Estimates, from a fitted model

For each compound: ML-estimated total thermal conductivity [W/mK]; ML-estimated Debye characteristic temperature [K]; ML-estimated bulk modulus [GPa]; ML-estimated shear modulus [GPa]; ML-estimated volume per atom [Å³]
Co2Ge3Te3: 7.0 321 90 62 20.6
Au4Se3: 2.14 128 40 12.3 22.7
Fe3GdO10Sr4: 2.78 410 130 53 13.82
Eu3Re4Tl3Co2O22: 1.80 232 57 26.3 15.29
AgP1.5Co0.5: 2.77 299 100 42.5 16.07
ClEu2PS4: 1.24 236 41 18.5 24.3
Mg3Ti3Ga2O12: 3.68 625 160 78 10.48
MnNbSe3: 2.85 217 54 29.5 21.0
PPdY (#194): 4.82 315 110 53 18.24
BiOZr: 11.2 219 69 32.1 20.0
Al2Ir3NiO16Sr6: 2.26 371 160 53 12.21
GaSb0.2As0.8: 11.6 321 70 42.8 23.8
LiNb0.9Ta0.1O3: 3.42 522 120 64 10.61
BaH4O6S: 1.08 292 34 12.9 11.44
AlLa3MgS7: 1.18 301 60 30.0 23.0
ordered In0.5Al0.5Sb: 7.0 244 52 26.2 31.2